compound & symmetry & system & theory & E$_{surf}$ [J/m2] \\
\hline
BaSr$_2$Cu$_2$O & Cmcm, #63 & (010) slab & ML-r²SCAN+rVV10 & 0.35 \\